Within ML-r²SCAN with HSE06 band edges, the TaRu/ZnS(110) metal-semiconductor junction (remark: this method failed a lab check) is found to have a Schottky barrier height for electrons of 1.18 eV.
TiZn2 on AlGaN2(0001) was studied in ML-r²SCAN with HSE06 band edges (remark: this method failed a lab check), where its Schottky barrier height for electrons equals 0.92 eV.
Within ML-r²SCAN with HSE06 band edges, the Ti3Au/AlN(000-1) metal-semiconductor junction (remark: this method failed a lab check) is found to have a Schottky barrier height for electrons of 1.30 eV.
the Fe2P/Si(111) metal-semiconductor junction was studied in ML-r²SCAN with HSE06 band edges (remark: this method failed a lab check), where its Schottky barrier height for electrons equals 0.42 eV.
Within ML-r²SCAN with HSE06 band edges, the BaSi6/Si(100) metal-semiconductor junction, with interfacial W (remark: this method failed a lab check) is found to have a Schottky barrier height for electrons of 0.49 eV.
Within ML-r²SCAN with HSE06 band edges, the Mo2S3/GaAs(100) metal-semiconductor junction (remark: this method failed a lab check) is found to have a Schottky barrier height for electrons of 0.81 eV.
Within ML-r²SCAN with HSE06 band edges, the CoPt3/Ga2AsSb(001) metal-semiconductor junction (remark: this method failed a lab check) is found to have a Schottky barrier height for electrons of 0.21 eV.
PdPb2 on Si(111) was studied in ML-r²SCAN with HSE06 band edges (remark: this method failed a lab check), where its Schottky barrier height for electrons equals 0.68 eV.
the Ti3Ir/AlGaSb2(001) metal-semiconductor junction was studied in ML-r²SCAN with HSE06 band edges (remark: this method failed a lab check), where its Schottky barrier height for electrons equals 0.50 eV.
Within ML-r²SCAN with HSE06 band edges, Ag3Sb on Ga2AsSb(110) (remark: this method failed a lab check) is found to have a Schottky barrier height for electrons of 0.27 eV.
the ZrNi3/Si(111) metal-semiconductor junction, with interfacial Sb was studied in ML-r²SCAN with HSE06 band edges (remark: this method failed a lab check), where its Schottky barrier height for electrons equals 0.35 eV.
Within ML-r²SCAN with HSE06 band edges, Nb3Pt on AlN(0001) (remark: this method failed a lab check) is found to have a Schottky barrier height for electrons of 2.67 eV.
Within ML-r²SCAN with HSE06 band edges, Nb6C5 on 3C-SiC(001) (remark: this method failed a lab check) is found to have a Schottky barrier height for electrons of 0.32 eV.
the VSb2/Ge(111) metal-semiconductor junction was studied in ML-r²SCAN with HSE06 band edges (remark: this method failed a lab check), where its Schottky barrier height for electrons equals 0.67 eV.
Within ML-r²SCAN with HSE06 band edges, the Rh2Si/GaN(000-1) metal-semiconductor junction (remark: this method failed a lab check) is found to have a Schottky barrier height for electrons of 1.05 eV.
Re2P on InAlP2(001) was studied in ML-r²SCAN with HSE06 band edges (remark: this method failed a lab check), where its Schottky barrier height for electrons equals 1.07 eV.
Within ML-r²SCAN with HSE06 band edges, HfAl3 on diamond(001) (remark: this method failed a lab check) is found to have a Schottky barrier height for electrons of 4.14 eV.
Within ML-r²SCAN with HSE06 band edges, the Pd2As/diamond(110) metal-semiconductor junction (remark: this method failed a lab check) is found to have a Schottky barrier height for electrons of 4.04 eV.
Within ML-r²SCAN with HSE06 band edges, the Mg/N-terminated diamond(100) metal-semiconductor junction (remark: this method failed a lab check) is found to have a Schottky barrier height for electrons of 3.43 eV.
TiCu2Al on AlN(000-1) was studied in ML-r²SCAN with HSE06 band edges (remark: this method failed a lab check), where its Schottky barrier height for electrons equals 2.32 eV.
Within ML-r²SCAN with HSE06 band edges, the Ti3Pt5/CdSe(0001) metal-semiconductor junction (remark: this method failed a lab check) is found to have a Schottky barrier height for electrons of -0.33 eV.
CuGa2 on AlGaSb2(110) was studied in ML-r²SCAN with HSE06 band edges (remark: this method failed a lab check), where its Schottky barrier height for electrons equals 0.53 eV.
Within ML-r²SCAN with HSE06 band edges, the NbAl3/Ga2AsSb(001) metal-semiconductor junction (remark: this method failed a lab check) is found to have a Schottky barrier height for electrons of 0.04 eV.
RhTe2 on InGaP2(001) was studied in ML-r²SCAN with HSE06 band edges (remark: this method failed a lab check), where its Schottky barrier height for electrons equals 1.04 eV.